Surrogate-model predictions

| Formula | Space group | System | Method | Remark | Result |
|---|---|---|---|---|---|
| zincblende GaP | No. 216 | Cu–vacancy complex (Cu_Ga–V_P) | ML-predicted HSE | - | complex binding energy for Fermi energy at the valence band edge (energy cost of separating the pair) 1.75 eV |
| β-Si3N4 | No. 176 | O–Mn complex (O_N–Mn_i) | ML-estimated HSE | shallow levels aren't counted | (2+/3+) thermodynamic transition level below the conduction band edge 5.09 eV |
| HfO2 | No. 29 | Ti–Fe complex (Ti_Hf–Fe_i) | surrogate HSE | - | complex binding energy for Fermi level at the host's own trapped hole's level (energy cost of separating the pair) 0.38 eV |
| rocksalt TiN | - | diffusion of the Sc_Ti-V_Ti complex | estimated r²SCAN | - | migration barrier 3.82 eV |
| ZrHfO4 | No. 7 | S–Cu complex (S_O–Cu_i), ordered alloy phase | ML-HSE | - | complex binding energy for S_O[0] + Cu_i[1-] ⇌ (S_O–Cu_i)[1-] (energy cost of separating the pair) 0.81 eV |
| tetragonal TiSrO3 | - | migration of the Zn interstitial, charge state 0 | ML-r²SCAN | - | migration barrier 1.1 eV |
| zincblende ZnS | - | Ta–Ni complex (Ta_Zn–Ni_i) | estimated HSE | shallow levels aren't counted | acceptor ionization energy (1-/0) 3.01 eV |
| 3C-SiC | No. 216 | Pt–H complex (Pt_C–H_i) | ML-predicted HSE | - | complex binding energy for Pt_C[1-] + H_i[1+] ⇌ (Pt_C–H_i)[0] (energy cost of separating the pair) 1.84 eV |
| orthorhombic Si2N2O | - | migration of the Cu interstitial, charge state +2 | ML-predicted HSE | - | migration barrier 0.42 eV |
| diamond cubic Si | Fd-3m | Bi on Si's site next to interstitial Na | ML-HSE | - | complex binding energy for Bi_Si[1+] + Na_i[1+] ⇌ (Bi_Si–Na_i)[2+] (energy cost of separating the pair) -0.34 eV |
| bixbyite Y2O3 | - | migration of the Ar interstitial, charge state 0 | surrogate r²SCAN | - | migration barrier 1.01 eV |
| α-Al2O3 | No. 167 | Sn–Na complex (Sn_Al–Na_i) | estimated HSE | shallow levels aren't counted | (2-/0) thermodynamic transition level above the valence band edge 7.54 eV |
| alpha-GaN | - | C–Y complex (C_N–Y_Ga) | ML-predicted HSE | - | complex binding energy for neutral pair from neutral constituents (energy cost of separating the pair) 0.18 eV |
| quartz (SiO2) | No. 154 | Ga–P complex (Ga_O–P_Si) | estimated HSE | shallow levels aren't counted | (3+/4+) thermodynamic transition level below the conduction band edge 7.01 eV |
| GaSb | F-43m | Ta migration by the vacancy mechanism, zinc-blende, on Ga's site, paired with a vacancy of Ga, charge 0 | ML-estimated HSE | - | migration barrier 2.01 eV |
| cubic Sc2O3 | Ia-3 | P on O's site next to Sn on Sc's site | ML-predicted HSE | - | complex binding energy for P_O[3+] + Sn_Sc[1+] ⇌ (P_O–Sn_Sc)[4+] (energy cost of separating the pair) -0.21 eV |
| cassiterite (SnO2) | - | Li–Fe complex (Li_Sn–Fe_i) | surrogate HSE | - | complex binding energy for Li_Sn[2-] + Fe_i[2+] ⇌ (Li_Sn–Fe_i)[0] (energy cost of separating the pair) 4.15 eV |
| periclase (MgO) | - | In–Cl complex (In_Mg–Cl_i) | ML-predicted HSE | shallow levels aren't counted | acceptor ionization energy (1-/0) 6.26 eV |
| ZrSiO4 | I41/amd | Lu on Zr's site next to interstitial N | ML-predicted HSE | - | complex binding energy for Lu_Zr[1-] + N_i[1+] ⇌ (Lu_Zr–N_i)[0] (energy cost of separating the pair) 0.7 eV |
| hexagonal La2O3 | No. 164 | Sc–Si complex (Sc_La–Si_O) | surrogate HSE | - | complex binding energy for Sc_La[0] + Si_O[1-] ⇌ (Sc_La–Si_O)[1-] (energy cost of separating the pair) 0.86 eV |
| 2H-WSe2 | - | Cd–Fe complex (Cd_W–Fe_i) | ML-HSE | shallow levels aren't counted | acceptor ionization energy (1-/0) 0.62 eV |
| rhombohedral perovskite AlLaO3 | - | Ca–F complex (Ca_La–F_i) | estimated HSE | - | complex binding energy for Ca_La[1-] + F_i[1+] ⇌ (Ca_La–F_i)[0] (energy cost of separating the pair) 0.75 eV |
| bixbyite In2O3 | No. 206 | La–Na complex (La_In–Na_i) | ML-HSE | - | complex binding energy for Fermi level at the host's own trapped hole's level (energy cost of separating the pair) -0.16 eV |
| α-quartz GeO2 | - | migration of the As interstitial, charge state +1 | ML-estimated r²SCAN | - | migration barrier 0.82 eV |